formula; theory; remark; result
BiAlO3/KNbO3 on BaSn0.25Ti0.75O3(001); an ML model of a dielectric-dependent hybrid with spin–orbit coupling; this method failed a lab check; CBO (KNbO3 − BiAlO3) -0.17 eV
SrTiO3/AgNbO3 heterojunction on a (001) PbZrO3 substrate; an ML model of a dielectric-dependent hybrid with spin–orbit coupling; this method failed a lab check; CBO (AgNbO3 − SrTiO3) -0.56 eV
LaScO3/KTaO3 heterojunction on a (001) Ba0.5Pb0.5TiO3 substrate; an ML model of a dielectric-dependent hybrid with spin–orbit coupling; this method failed a lab check; CBO (KTaO3 − LaScO3) -2.61 eV
SrZrO3/La0.5Bi0.5ScO3 heterojunction on a (001) La0.5Bi0.5LuO3 substrate; an ML model of a dielectric-dependent hybrid with spin–orbit coupling; this method failed a lab check; CBO (La0.5Bi0.5ScO3 − SrZrO3) -0.97 eV
Ba0.5Sr0.5Sn0.25Ti0.75O3/KNbO3 heterojunction on a (001) Ba0.5Pb0.5TiO3 substrate; an ML model of a dielectric-dependent hybrid with spin–orbit coupling; this method failed a lab check; CBO (KNbO3 − Ba0.5Sr0.5Sn0.25Ti0.75O3) -0.65 eV
β-Sc0.5In1.5O3/β-Al0.75In0.25GaO3 heterojunction on a (010) β-Ga2O3 substrate; an ML model of a dielectric-dependent hybrid with spin–orbit coupling; this method failed a lab check; CBO (β-Al0.75In0.25GaO3 − β-Sc0.5In1.5O3) 1.11 eV
PbTiO3/K0.5Ag0.5TaO3 heterojunction on a (001) KTa0.75Nb0.25O3 substrate; an ML model of a dielectric-dependent hybrid with spin–orbit coupling; this method failed a lab check; CBO (K0.5Ag0.5TaO3 − PbTiO3) 0.29 eV
KTa0.5Sb0.5O3/Ba0.5Pb0.5Sn0.25Ti0.75O3 on NdScO3(001); an ML model of a dielectric-dependent hybrid with spin–orbit coupling; this method failed a lab check; CBO (Ba0.5Pb0.5Sn0.25Ti0.75O3 − KTa0.5Sb0.5O3) -0.99 eV
Ba0.5Ca0.5Zr0.5Hf0.5O3/Ba0.5Pb0.5HfO3 heterojunction on a (001) BiAlO3 substrate; an ML model of a dielectric-dependent hybrid with spin–orbit coupling; this method failed a lab check; CBO (Ba0.5Pb0.5HfO3 − Ba0.5Ca0.5Zr0.5Hf0.5O3) -0.86 eV
BiGaO3/LaAlO3 heterojunction on a (001) KTaO3 substrate; an ML model of a dielectric-dependent hybrid with spin–orbit coupling; this method failed a lab check; CBO (LaAlO3 − BiGaO3) 1.35 eV
Ba0.5Pb0.5Hf0.25Sn0.75O3/KTa0.25Sb0.75O3 heterojunction on a (001) SrZrO3 substrate; an ML model of a dielectric-dependent hybrid with spin–orbit coupling; this method failed a lab check; CBO (KTa0.25Sb0.75O3 − Ba0.5Pb0.5Hf0.25Sn0.75O3) -2.24 eV
β-Al0.25In0.5Ga1.25O3/β-Al1.5Ga0.5O3 heterojunction on a (001) β-In0.25Ga1.75O3 substrate; an ML model of a dielectric-dependent hybrid with spin–orbit coupling; this method failed a lab check; CBO (β-Al1.5Ga0.5O3 − β-Al0.25In0.5Ga1.25O3) 1.28 eV
β-Al1.25Ga0.75O3/β-In0.25Ga1.75O3 heterojunction on a (−201) β-Ga2O3 substrate; an ML model of a dielectric-dependent hybrid with spin–orbit coupling; this method failed a lab check; CBO (β-In0.25Ga1.75O3 − β-Al1.25Ga0.75O3) -1.08 eV
β-In0.25Ga1.75O3/β-AlGaO3 heterojunction on a (−201) β-Al2O3 substrate; an ML model of a dielectric-dependent hybrid with spin–orbit coupling; this method failed a lab check; CBO (β-AlGaO3 − β-In0.25Ga1.75O3) 1.06 eV
LaInO3/BaZr0.25Ti0.75O3 heterojunction on a (001) NaTaO3 substrate; an ML model of a dielectric-dependent hybrid with spin–orbit coupling; this method failed a lab check; CBO (BaZr0.25Ti0.75O3 − LaInO3) -1.88 eV
KNbO3/LaIn0.5Lu0.5O3 on K0.5Ag0.5NbO3(001); an ML model of a dielectric-dependent hybrid with spin–orbit coupling; this method failed a lab check; CBO (LaIn0.5Lu0.5O3 − KNbO3) 3.46 eV